Machine-learning estimates, not calculations

Crystal  Symmetry  System  Theory  Remark  Result
hexagonal La₂O₃  -  Ga_La–C_La center  ML-estimated hybrid DFT (HSE06)  -  E_bind ((C_La-Ga_La)[+1] from C_La[+1] + Ga_La[0], positive if bound) 0.64 eV
MgO  -  Sc_Mg–Ca_Mg center  ML-estimated hybrid DFT (HSE06)  -  E_bind ((Ca_Mg-Sc_Mg)[+1] from Ca_Mg[0] + Sc_Mg[+1], positive if bound) -0.03 eV
Si  -  Niᵢ–Hᵢ center  ML-estimated hybrid DFT (HSE06)  -  E_bind ((Hᵢ-Niᵢ)[+1] from Hᵢ[+1] + Niᵢ[0], positive if bound) 0.26 eV
ZnO  -  Cuᵢ–Ge_Zn center  ML-hybrid DFT (HSE06)  -  E_bind ((Ge_Zn-Cuᵢ)[+3] from Ge_Zn[+2] + Cuᵢ[+1], positive if bound) -0.94 eV
monoclinic HfO₂  -  Cuᵢ–Cᵢ center  ML-hybrid DFT (HSE06)  -  E_bind (neutral defects, positive if bound) 2.48 eV
tetragonal HfSiO₄  I4₁/amd, No. 141  In_Hf–Cd_Si center  estimated hybrid DFT (HSE06)  -  E_bind ((Cd_Si-In_Hf)[0] from Cd_Si[+1] + In_Hf[−1], positive if bound) 0.71 eV
4H-SiC  -  Cuᵢ–Be_Si center  ML-predicted hybrid DFT (HSE06)  -  E_bind (neutral defects, positive if bound) 4.07 eV
AlN  -  Sn_Al–Hf_Al center  ML-estimated hybrid DFT (HSE06)  shallow levels aren't counted  (+2/0) defect level above the top of the valence band 3.67 eV
cubic Cu₂O  Pn3̄m, No. 224  Coᵢ–Cd_Cu center  surrogate hybrid DFT (HSE06)  -  E_bind ((Cd_Cu-Coᵢ)[+2] from Cd_Cu[+1] + Coᵢ[+1], positive if bound) -0.36 eV
tetragonal TiO₂  P4₂/mnm, No. 136  vacancy-mediated Mo diffusion on the Ti sublattice, rutile, doubly negative  ML-estimated DFT (r2SCAN)  -  migration barrier 2.32 eV
alpha-quartz SiO₂  -  Si_O–Fe_Si center  ML-hybrid DFT (HSE06)  -  E_bind (EF at the VBM, positive if bound) 4.27 eV
argutite (GeO₂)  -  P_Ge–N_O center  surrogate hybrid DFT (HSE06)  -  E_bind ((N_O-P_Ge)[+6] from N_O[+5] + P_Ge[+1], positive if bound) -0.65 eV
β-Ga₂O₃  C2/m, No. 12  Mg_Ga–Cd_Ga center  estimated hybrid DFT (HSE06)  -  E_bind ((Cd_Ga-Mg_Ga)[0] from Cd_Ga[0] + Mg_Ga[0], positive if bound) 0.41 eV
GaAs  F-43m  Fe migration by the interstitial mechanism, zinc-blende, charge +3  ML-estimated DFT (r2SCAN)  -  migration barrier 0.83 eV
monoclinic ZrO2  P21/c  Al on Zr's site next to Re on Zr's site  estimated hybrid DFT (HSE06)  -  E_bind ((Al_Zr-Re_Zr)[+3] from Al_Zr[0] + Re_Zr[+3], positive if bound) 0.36 eV
InGaZnO4  P2/m  Sn on Ga's site next to interstitial Mn, an ordered alloy  surrogate hybrid DFT (HSE06)  shallow levels aren't counted  (+2/+1) defect level above the top of the valence band 2.24 eV
BeO  P63mc  P migration by the interstitial mechanism, wurtzite, charge -1  surrogate DFT (r2SCAN)  -  migration barrier 1.29 eV
GaP  -  Zr_Ga–Cl_P center  estimated hybrid DFT (HSE06)  shallow levels aren't counted  (+1/0) defect level above the top of the valence band 1.72 eV
InP  -  P_In–Ga_P center  ML-hybrid DFT (HSE06)  shallow levels aren't counted  (+2/+1) defect level above the top of the valence band 0.3 eV
diamond-cubic Ge  Fd-3m  S on Ge's site next to interstitial Mn  ML-predicted hybrid DFT (HSE06)  -  E_bind ((S_Ge-Mnᵢ)[+1] from S_Ge[0] + Mnᵢ[+1], positive if bound) 1.44 eV
rhombohedral YOF  R3̄m, No. 166  Wᵢ diffusion, rhombohedral, net charge 0  ML-DFT (r2SCAN)  -  migration barrier 1.64 eV
GaN  -  V_Ga–S_N center  surrogate hybrid DFT (HSE06)  -  E_bind (EF at the CBM, positive if bound) 2.9 eV
beta-Si₃N₄  -  Zn_Si–As_Si center  ML-predicted hybrid DFT (HSE06)  -  E_bind ((As_Si-Zn_Si)[−3] from As_Si[−1] + Zn_Si[−2], positive if bound) -0.77 eV
zinc-blende ZnS  -  Sn_Zn–Si_Zn center  surrogate hybrid DFT (HSE06)  shallow levels aren't counted  (+4/+2) defect level below the bottom of the conduction band 2.42 eV
h-BN  P6₃/mmc, No. 194  N_B–I_N center  ML-estimated hybrid DFT (HSE06)  -  E_bind ((I_N-N_B)[−1] from I_N[0] + N_B[−1], positive if bound) 3.56 eV
cubic Y₂O₃  Ia3̄, No. 206  Pdᵢ diffusion, bixbyite, singly positive  estimated DFT (r2SCAN)  -  migration barrier 0.9 eV
tetragonal rutile SnO₂  -  Si_Sn–Be_Sn center  estimated hybrid DFT (HSE06)  shallow levels aren't counted  (+2/+1) defect level above the top of the valence band 0.33 eV
molybdenite (MoS₂)  P6₃/mmc, No. 194  P_Mo–Mg_Mo center  estimated hybrid DFT (HSE06)  shallow levels aren't counted  (−1/−2) defect level above the top of the valence band 0.74 eV
ceria (CeO2)  Fm-3m  I on O's site next to interstitial F  ML-predicted hybrid DFT (HSE06)  -  E_bind ((I_O-Fᵢ)[+4] from I_O[+3] + Fᵢ[+1], positive if bound) 1 eV
θ-Al₂O₃  -  Mnᵢ–F_O center  surrogate hybrid DFT (HSE06)  -  E_bind (neutral defects, positive if bound) 1.26 eV
2H-WSe2  P63/mmc  Cl on Se's site next to Ti on W's site  ML-hybrid DFT (HSE06)  -  E_bind (neutral defects, positive if bound) 2.07 eV
Y3Al5O12  Ia-3d  Hf migration by the interstitial mechanism, garnet, charge +4  ML-estimated DFT (r2SCAN)  -  migration barrier 1.63 eV